LiAgTcBr6 [R3m, #160] by ML-r2SCAN+rVV10 shifted to the HSE06 gap → direct absorption edge (α = 10 μm⁻¹) 2.28 eV
Pd3Cr2As [Cmmm, #65] by ML-r²SCAN → R at λ = 550 nm 53.3 %
Ti4Pd3Cu2 [C2/m, #12] by ML-r²SCAN → rms Fermi velocity ⟨v_F²⟩^(1/2) 2.27 ×10⁵ m/s
Ca2Au6Al [P-6m2] by ML-r²SCAN → −Re(ε)/Im(ε) at a wavelength of 633 nm 0.97